Estimated by a model fitted to DFT

1. 4H-SiC, nearest-neighbor pair of Ga substituting for Si and Cu in place of one Si atom: ML-estimated HSE06 binding energy when E_F lies at the valence band's top 0.22 eV
2. monoclinic HfO2, Pd_i in the +2 charge state: ML-r2SCAN migration energy 3.66 eV